Estimates for ideal, clean interfaces

ScGe₂(010) [Cmcm]/TlSbTe₂(011̄2) [R3̄m] by ML-predicted r2SCAN+rVV10 (remark: this method failed a lab check: work of separation) -> work per unit area to separate the interface into two free surfaces 1.46 J m⁻²
Tc(101̄1) [P6₃/mmc]/CrO₂(100) [P4₂/mnm] by ML-predicted r2SCAN+rVV10 -> work per unit area to separate the interface into two free surfaces 2.78 J m⁻²
Bi₂Ir₂O₇(100) [Fd3̄m]/YNbO₄(010) [C2/c] by ML-predicted r2SCAN+rVV10 (remark: this method failed a lab check: work of separation) -> work per unit area to separate the interface into two free surfaces 0.92 J m⁻²
Li(110)/TiO2-terminated cubic perovskite-structured SrTiO₃(001) by ML-predicted r2SCAN+rVV10 (remark: this method failed a lab check: a work of adhesion's change between two substrates) -> reversible work per unit area to separate the interface into two free surfaces 2 J m⁻²
LaPb₃(100) [Pm3̄m]/Ru(101̄1) [P6₃/mmc] by ML-predicted r2SCAN+rVV10 -> work per unit area to separate the interface into two free surfaces 3.03 J m⁻²
Pt₂Ge(101̄0) [P6̄2m]/TiW(100) [Fd3̄m] [bcc (100)] by ML-predicted r2SCAN+rVV10 -> work per unit area to separate the interface into two free surfaces 5.01 J m⁻²
Fm-3m YB12(100) on Fm-3m HfN(100) by ML-predicted r2SCAN+rVV10 -> work per unit area to separate the interface into two free surfaces 3.12 J m⁻²
Ba₂CaWO₆(001) [I4/m]/AlO₂H(100) [Pnma] by ML-predicted r2SCAN+rVV10 -> work per unit area to separate the interface into two free surfaces 1.19 J m⁻²